These notes report only estimates from a machine-learned model of what the named methods would give, not calculations or measurements. Some random noise has been added.

In this work, the E_bind for neutral pair from neutral constituents (positive if bound) for an aluminum interstitial adjacent to a copper-on-zinc substitution in zincblende ZnSe at the ML-estimated HSE06 level is 3.1 eV.
The entry for AgMg(110) on ZrO2(111) (baddeleyite structure) with a sheet density of 1.0e15 carbon atoms per cm² trapped beneath the film (remark: this method failed a lab check: a work of adhesion's change between two substrates) records the ML-estimated r2SCAN+rVV10 interfacial work of separation as 1.0 J m-2.
At the ML-estimated r2SCAN level, the best-site segregation energy (interface minus semiconductor interior) for a single selenium atom replacing Si at the interface that Si(110) forms with SrGe (remark: an idealized interface) is -3.08 eV.
Q: What is the ML-estimated r2SCAN bulk-to-interface segregation energy for one bismuth atom in place of a host Si atom at the Si(001) face beneath a layer of a-Zr0.9Al0.1O1.95 (remark: an idealized interface; a learned potential made the glass)? A: about -0.4 eV.
We consider Rh(111) on TiO2(101) (rutile structure) with chlorine at a coverage of 2/3 ML where the two meet (remark: this method failed a lab check: a work of adhesion's change between two substrates), for which the ML-estimated r2SCAN+rVV10 relaxed work of separation (impurity left on the energetically preferred surface) is 0.23 J m-2.
For a defect pair of interstitial vanadium and substitutional Ag in diamond cubic elemental silicon (Fd-3m), ML-estimated HSE06 gives the binding energy (positive if they attract) (between neutral defects) as 2.1 eV.
The ML-estimated r2SCAN functional places the impurity-modified work of separation for a layer of Nb(110) on a substrate of MgTiO3(10-14) (ilmenite type) with 8.0 atoms of boron per square nanometre sandwiched between them (remark: not checked against measurements) at 1.0 J m-2.
For the binding energy (positive if they attract) (between neutral defects) for the tantalum-tantalum pair (Ta_Si–Ta_Si) in Si-I, the ML-estimated HSE06 value is 2.39 eV.
Estimated segregation energy (best interface site versus semiconductor bulk, negative values favour pile-up) for an extra boron atom between lattice sites at the plane of contact between WP2 and Si(111) (remark: an idealized interface) (ML-estimated r2SCAN): -4.0 eV.
If you need the pairing energy (neutral pair from neutral constituents, energy cost of separating the pair) for a pair made of Fe at an interstitial site and Cl at an interstitial site in Ge, ML-estimated HSE06 gives about 0.71 eV.
For a Vac_Ga-Ta_i pair in CuAu-I ordered In0.5Ga0.5As (P-4m2, ordered alloy structure), we find the ML-estimated HSE06 binding energy Eb (neutral pair from neutral constituents, energy released on pairing) to be 3.7 eV.
Within the ML-estimated HSE06 approximation, the cluster binding energy (isolated neutral vacancy and dopants minus the neutral cluster) for the Ga2As2V cluster in diamond-cubic Ge takes the value about 3.7 eV.
Density functional theory with ML-estimated HSE06 puts the E_bind (neutral pair from neutral constituents, positive if bound) for Mo on Hf's site next to interstitial Na in HfO2 (Pca21) at about 4.58 eV.
What does ML-estimated HSE06 give for the binding energy Eb for neutral defects (energy cost of separating the pair) of V_{O}-Pd_{i} in rhombohedral lanthanum aluminate? 4.12 eV.
Applied to an interface holding hydrogen at 0.62 monolayer coverage between Mo(110) and Mo2N(001) (anti-anatase type) (remark: this method has passed no lab check, and failed one on pairs that react), ML-estimated r2SCAN+rVV10 gives the work of separation as 3.03 J m-2.
Note that the ML-estimated HSE06 binding energy (positive if they attract) (between neutral defects) for the zirconium–zirconium complex (Zr$_\text{C}$–Zr$_\text{i}$) in diamond (carbon) is about 4.0 eV.
What does ML-estimated HSE06 give for the E_bind for neutral pair from neutral constituents (energy released on pairing) of Ba on In's site next to O on P's site in zinc-blende InP (F-43m)? 2.8 eV.
For reference, the ML-estimated HSE06 neutral-interstitial binding energy for one sulfur atom in an interstitial position bound to a complex of one vacancy and three Bi on adjoining lattice sites in α-germanium is 1.6 eV.
